# Properties predicted by machine learning for possibly hypothetical materials (not calculations)

We ran ML-DFT-r2SCAN on LiY2AgSe4 in P2/m (absolute temperature 300 K) and found that its isotopically pure lattice thermal conductivity is 0.95 W/(m K).
When a (10-10)-oriented surface of Zr5Pb3Ge in P63/mcm is calculated with ML-RPBE, the adsorption energy of H by RPBE is -0.83 eV.
We ran ML-r²SCAN+rVV10 on non-crystalline aluminum germanium zirconium oxide (Al0.68Ge0.28Zr0.04O1.66) (remark: a learned potential made the glass) and found that its formation energy is -2.77 eV/atom.
We ran ML-DFT-HSE06 on BiGaO3 in Pm and found that its electronic permittivity is 4.88.
We ran ML-DFT-r2SCAN on LaCa on amorphous Al2O3 (remark: a learned potential made the glass) and found that its unrelaxed work of separation is 2.96 J/m².
When tetragonal OsAl2(001) with an orthorhombic ZrSi2(010) overlayer is calculated with ML-r²SCAN+rVV10 with HSE06 band edges (remark: this method failed a lab check), the electron barrier is 0.40 eV.
We ran ML-DFT-r2SCAN on Li8As2Te in R-3m and found that its static dielectric constant is 13.8.
When Mg2Cd3TeS4 in P1 is calculated with ML-DFT-r2SCAN, the static dielectric constant is 8.3.
When a neutral N monovacancy in HfZr4N6 in Cmcm (N-rich conditions) is calculated with ML-DFT-r2SCAN, the formation energy is 3.37 eV.
We ran ML-r²SCAN+rVV10 with HSE06 band edges on Sr-terminated SrSnO3(010) covered by Rh(001) and found that its electron barrier is 0.63 eV.
When CaGd2O4 in Pnma is calculated with ML-r²SCAN, quasi-harmonic to first order, the mean linear thermal expansion at 300 K by r2SCAN is 12.5 10⁻⁶/K.
When a Se-on-P substitution in IrPTe in Pbca (defect formation energy minimized over growth conditions) is calculated with ML-r²SCAN with HSE06 band edges (remark: further charges may be stable), the formation energy with Fermi level in mid gap is 0.56 eV.
When I-42m Cu2CdSiTe4(001) on P63/mmc MoS2(0001) is calculated with ML-r²SCAN+rVV10 with HSE06 band edges, the valence offset (film less substrate) is 0.91 eV.
When the (110) surface of Ti4HgIn in P4/mmm is calculated with ML-DFT-r2SCAN, the work function is 4.14 eV.
When Li7TaBi6O15 in Im-3 is calculated with ML-r²SCAN+rVV10, the formation energy is -1.86 eV/atom.
When MgTiIr2 in P4/mmm is calculated with ML-DFT-r2SCAN, the estimated band gap is 0.00 eV.
We ran ML-DFT-HSE06 on an O monovacancy in Ca2Bi2O5 in P21/m (remark: further charges may be stable) and found that its transition level above valence band (+1/0) is 1.92 eV.
When rutile-structured TiO2(110) covered by Mg(0001) is calculated with ML-r²SCAN+rVV10 (remark: this method failed a lab check), the work of separation is 2.04 J/m².
We ran ML-r²SCAN+rVV10 with HSE06 band edges on a N-on-Se substitution in As2Se2O in C2/m (defect formation energy minimized over growth conditions) (remark: further charges may be stable) and found that its formation energy with Fermi level in mid gap is 2.24 eV.
We ran ML-DFT-r2SCAN on an amorphous SiO2–HfO2 dielectric stack incorporating a layer of Al–Sm–O with cation fractions of 75% Al and 25% Sm (remark: a learned potential made the glass; this method failed a lab check; the HfO2 is largely crystalline) and found that its threshold shift is -0.081 V.
When Li2Ge5TiS8 in P-4 is calculated with ML-DFT-r2SCAN, the shear modulus is 13.3 GPa.
We ran ML-DFT-r2SCAN on Sr2Ca(BO3)2 in R-3m and found that its static dielectric constant is 10.9.
We ran ML-DFT-r2SCAN on a neutral Y monovacancy in Y4InAlSi4 in P4/m (Y-rich conditions) and found that its formation energy is 3.34 eV.
We ran an ML model of a learned potential on amorphous Ge11Sb15Ga2Se72 and found that its density is 4.56 g/cm³.